Surrogate-model predictions

Formula, Method, Ideal work of separation [J/m^2]
LaN(100)/Cu₂ZnSnS₄(100) interface, ML-predicted r2SCAN+rVV10, 1.1